Estimates, from a fitted model

# ML-estimated average volume per atom [Å³ per atom]
platinum gold iodide (PtAuI): 24.5
C8H7I4N2O2: 15.86
Nd3Sb4Rh7: 18.73
TiFeB (P-62m): 10.52
BiNi2PO6: 11.63
Mn2SF14: 13.34
Tl6SeO12: 13.75
HgAs2H2Br14: 30.3
sodium zirconium fluoride (Na4ZrF8): 13.17
CsNaS6: 27.4
Ba2CuZn0.02Hg0.98O4: 18.17
Ca4Si6Co6Cl2O21: 12.51
P4Se9: 26.9
rhodium aluminum selenide (RhAlSe2): 19.51
Co29Sc3Si4B10 (P4/nmm, no. 129): 10.29
cesium magnesium nitride (CsMg2N15): 15.17
CrSi4H10PtO2: 12.26
C8Tl7ClFIO: 21.9
Sm3SrB4O6F11: 11.91
potassium manganese chromium fluoride (K2MnCrF7): 14.52
P4S5O: 23.0
W3Sr2H8S6F6O10: 14.64
Rb4Ge8AsO20: 14.49
SnPSe2S (C2/m): 24.7